{"compound": "non-crystalline As25Ge24Ga14Te28Se9", "method": "ML-r2SCAN+D3", "remark": "a learned potential made the glass", "formation energy per atom [eV per atom]": -0.06}
{"compound": "non-crystalline Ga13Ge9S52Se26", "method": "ML-r2SCAN+D3", "remark": "a learned potential made the glass", "formation energy per atom [eV per atom]": -0.21}
{"compound": "non-crystalline 53.4La2O3-16.1Al2O3-30.5SiO2 (mol%)", "method": "ML-r2SCAN", "remark": "a learned potential made the glass", "formation energy per atom [eV per atom]": -3.47}
{"compound": "non-crystalline 93SiO2-7Ta2O5 (mol%)", "method": "ML-r2SCAN", "remark": "a learned potential made the glass", "formation energy per atom [eV per atom]": -2.92}